Rough figures, taken from calculations and perturbed at random

Task: estimate the approximate r2SCAN result for N_int^+3 in Al2O3 (space group R-3c) (corundum) (remark: r2SCAN's barrier changed by +0.36 eV from the smaller supercell to the larger, so it may not be converged in the cell's size).
Answer: activation energy for migration (in all three dimensions) 3.61 eV